# Estimates from a network trained on simulations for known or invented materials (not simulated directly)

According to ML-r²SCAN, RbGa(SeO4)2 (P-1) has a lattice vibrational free energy at 298 K of 38 meV/atom.
According to ML-r²SCAN, Gd2MgPdO6 (Pnnm) has a lattice vibrational free energy at 298 K of 36 meV/atom.
At the ML-r2SCAN+rVV10 level, AuOs2Cl12 (Aem2) shows a lattice vibrational free energy at 298 K of -22 meV/atom.
At the ML-r²SCAN level, Hf5Nb2As2Pd2 (P1) shows a lattice vibrational free energy at 298 K of -35 meV/atom.
At the ML-r²SCAN level, La5 Pb1 Te4 (R-3, rhombohedral) shows a lattice vibrational free energy at 298 K of -65 meV/atom.
At the ML-r2SCAN+U level, O3 Sr1 V1 (I4/mcm, tetragonal) shows a lattice vibrational free energy at 298 K of 31 meV/atom.
At the ML-r2SCAN+U level, Ga1 H2 O6 P2 Rb1 (Cmc2_1, orthorhombic) shows a lattice vibrational free energy at 298 K of 85 meV/atom.
At the ML-r²SCAN level, Ni2Ir4W3 (C2/m) shows a lattice vibrational free energy at 298 K of -22 meV/atom.
At the ML-r2SCAN+rVV10 level, Ca1 S3 Te1 (Pna2_1, orthorhombic) shows a lattice vibrational free energy at 298 K of -22 meV/atom.
At the ML-r2SCAN+U level, O8 Rb1 V3 (C2/m, monoclinic) shows a lattice vibrational free energy at 298 K of 41 meV/atom.
At the ML-r²SCAN level, Mo3 Sn1 (Pm-3n, cubic) shows a lattice vibrational free energy at 298 K of -11 meV/atom.
According to ML-r2SCAN+U, CuZnMoO5 (C2/m) has a lattice vibrational free energy at 298 K of 33 meV/atom.
At the ML-r2SCAN+rVV10 level, In10 S2 Se3 Te15 Zn5 (Cm, monoclinic) shows a lattice vibrational free energy at 298 K of -53 meV/atom.
At the ML-r2SCAN+U level, KAuO2 (Pmmm) shows a lattice vibrational free energy at 298 K of 11 meV/atom.
At the ML-r²SCAN level, Sr3Ca3P8O26 (P-1) shows a lattice vibrational free energy at 298 K of 65 meV/atom.
According to ML-r²SCAN, Sr6Hf3Si4GeO13 (P6322) has a lattice vibrational free energy at 298 K of 25 meV/atom.
At the ML-r²SCAN level, ZrTiSe4 (P21212) shows a lattice vibrational free energy at 298 K of -31 meV/atom.
According to ML-r2SCAN+rVV10, Mg5 Pb1 S6 (C2/m, monoclinic) has a lattice vibrational free energy at 298 K of -6 meV/atom.
According to ML-r²SCAN, Ba6 Cd1 O18 Ru4 Zn1 (I222, orthorhombic) has a lattice vibrational free energy at 298 K of 17 meV/atom.
According to ML-r²SCAN, Ba4 Ge7 O24 Si1 Zn4 (P1, triclinic) has a lattice vibrational free energy at 298 K of 36 meV/atom.
At the ML-r²SCAN level, Co1 Zr8 (I4/mmm, tetragonal) shows a lattice vibrational free energy at 298 K of -42 meV/atom.
At the ML-r²SCAN level, Hf5ScSb3 (P63/mcm) shows a lattice vibrational free energy at 298 K of -41 meV/atom.
At the ML-r²SCAN level, As1 La1 O1 S1 (P4/nmm, tetragonal) shows a lattice vibrational free energy at 298 K of -9 meV/atom.
According to ML-r2SCAN+rVV10, Bi1 S1 Se1 (Pnma, orthorhombic) has a lattice vibrational free energy at 298 K of -46 meV/atom.
At the ML-r2SCAN+rVV10 level, As2 Ba1 K2 Sr1 (P-6m2, hexagonal) shows a lattice vibrational free energy at 298 K of -61 meV/atom.
According to ML-r²SCAN, Ga1 In1 Se5 Sr2 (Cmc2_1, orthorhombic) has a lattice vibrational free energy at 298 K of -45 meV/atom.
According to ML-r2SCAN+rVV10, In3AgTeAs2Se (P-1) has a lattice vibrational free energy at 298 K of -52 meV/atom.
At the ML-r²SCAN level, Mg3Ti9Al2CuN10 (R-3m) shows a lattice vibrational free energy at 298 K of 50 meV/atom.
According to ML-r²SCAN, K1 O4 P1 Sr1 (C2/m, monoclinic) has a lattice vibrational free energy at 298 K of 41 meV/atom.
According to ML-r²SCAN, Cu3 O6 Tb2 Tm1 (Cc, monoclinic) has a lattice vibrational free energy at 298 K of 12 meV/atom.
At the ML-r2SCAN+rVV10 level, B2 O11 Pa1 Rb1 V2 (P-42_1m, tetragonal) shows a lattice vibrational free energy at 298 K of 56 meV/atom.
At the ML-r²SCAN level, Li2Ca4SbAsO2 (P4/mmm) shows a lattice vibrational free energy at 298 K of 4 meV/atom.